Learned estimates of DFT results for materials that may not exist (not simulated directly).

Calculations on BaCaMg₂Pd (space group P4/mmm) with ML-DFT-r2SCAN yield a cohesive energy of 2.6 eV/atom.

With ML-r²SCAN + SOC, we obtain for Cd2Cu4Sn3Te8S3 (space group P21) a valence spin splitting coefficient α of 0.587 eV Å.

With ML-DFT-r2SCAN, we obtain for TiCuGe2 (space group P4/nmm) a permittivity at 633 nm (ε2) of 29.

Calculations on Cs₂LiNbO₄ (space group Cmc2₁) with ML-r²SCAN+rVV10 yield a Young's modulus of 30 GPa.